Predictions of a model fitted to DFT for possibly hypothetical materials (not calculations):

cubic TbHg(111)/hexagonal perovskite Ba5Nb4O15(0001) by ML-r2SCAN+rVV10 with HSE06 band edges (remark: this method failed a lab check; 4f levels left out) -> Schottky barrier height for electrons 0.42 eV
orthorhombic Y2CoVN4 (Pmmm) by ML-r²SCAN -> predicted energy band gap 0.00 eV
PbSnO3/YLuO3, (001) orientation, at the in-plane lattice constant of PbTiO3 by an ML model of a dielectric-dependent hybrid with spin–orbit coupling (remark: this method failed a lab check) -> conduction band offset ΔEc (positive if lower in PbSnO3) 3.33 eV
tetragonal SrHBr(001)/monoclinic La2SiO5(10-1) junction by ML-r2SCAN+rVV10 with HSE06 band edges -> valence band offset ΔEv (positive if lower in La2SiO5) 0.51 eV
α-CaF2(110)/antifluorite Na2O(110) stack by ML-r2SCAN+rVV10 (remark: this method failed a lab check) -> separation work 1.23 J/m²
Y0.8Si0.2O1.6 gate dielectric on 4H-SiC by ML-r2SCAN with hybrid band edges (remark: a learned potential made the glass; this method failed a lab check) -> electron barrier height 0.71 eV
trigonal La2Ag13SbAu7 (P-3m1) by ML-r²SCAN -> plasma energy 3.83 eV
BaSrCu2S2F2 (P4mm) by ML-HSE06 -> ion-clamped dielectric constant 4.63
Hg2CdZnS4 (I-42m), Sn on Zn's site, in the growth that favours it most by ML-r2SCAN with HSE06 band edges (remark: further charges may be stable) -> formation energy (EF = Eg/2) 0.00 eV
C54 RuAl2(001)/rhombohedral BaSiF6(11-20) junction by ML-r2SCAN+rVV10 with HSE06 band edges -> valence band offset ΔEv (positive if lower in BaSiF6) 6.65 eV
Ga0.8Sr0.2O1.4 gate dielectric on 4H-SiC by ML-r2SCAN with hybrid band edges (remark: a learned potential made the glass; this method failed a lab check) -> electron barrier height -0.72 eV
TaB2 in contact with SiGe(100) by ML-r2SCAN with HSE06 band edges (remark: this method failed a lab check) -> Schottky barrier height for electrons 0.67 eV